Formula; Symmetry; System; Theory; Remark; Result
RbEr2PSe2; P-4m2; Br on Se's site; an ML model of the study of a defect (r2SCAN, against HSE06's band edges); further charges may be stable; defect formation energy E_f (EF at midgap, most favorable chemical potentials) -0.46 eV
Al0.5625Ga0.4375N/In0.0625Al0.9375N on AlN(10−10); -; -; ML-HSE06 + spin-orbit coupling; this method failed a lab check; conduction-band offset (In₀.₀₆₂₅Al₀.₉₃₇₅N minus Al₀.₅₆₂₅Ga₀.₄₃₇₅N) 0.21 eV
amorphous Zn62Mg38 oxide; -; -; ML-r2SCAN; a learned potential made the glass; zero-frequency dielectric constant 11.0
TiTaRu intermetallic; #69; -; ML-r2SCAN; -; formation energy from the elements -0.43 eV atom⁻¹
film of Sb₂Te₃ (0001) (R3̄m) on Si (110) (Fd3̄m); -; -; ML-r2SCAN+rVV10 with HSE06 band edges; -; valence-band offset (Sb₂Te₃ minus Si) 0.41 eV
MgRh₃B₂ (magnesium rhodium boride); #191; -; ML-r2SCAN; -; B0 214 GPa
GeMg₆Si₂; #164; -; ML-r2SCAN; -; electron effective mass 0.28 m₀
GeSb4S7; P-3m1; (01-11) surface; an ML model of the study of adsorption in HSE06 (starting from r2SCAN+D4's structures); -; energy of adsorption of CO from the Heyd–Scuseria–Ernzerhof (HSE06) functional -0.16 eV
a-Zr-Ni-Ti (34 at.% Ni and 31 at.% Ti, balance Zr); -; -; ML-r2SCAN; a learned potential made the glass; mass density 6.60 g/cm^3
Ba₂CeCo₂O₆ (barium cerium cobalt oxide); #10; -; ML-r2SCAN+U; -; hole mass 2.41 m₀
palladium containing dissolved sodium at 600 kelvin; -; -; ML-r2SCAN; -; free energy change per solute atom on segregation from the bulk to grain boundaries -0.24 eV
RbLi₂YO₄ (rubidium lithium yttrium oxide); #13; -; ML-HSE06; -; estimated bandgap 4.99 eV
K4CaCl6; R-3c; -; ML-r2SCAN+rVV10; -; estimated bandgap 5.88 eV
Sc₃Mg₁₃ intermetallic; #38; -; ML-r2SCAN; -; estimated bandgap 0.00 eV
Cu₅ScO₄ (copper scandium oxide); #51; -; ML-r2SCAN+U+rVV10; -; estimated bandgap 0.91 eV
melt-quenched amorphous tellurium silicon tantalum hafnium oxide (Te₀.₅₇Si₀.₁₉Ta₀.₁₆Hf₀.₀₈O₂.₀₈); -; -; ML-r2SCAN+rVV10; a learned potential made the glass; modulus of elasticity 59 GPa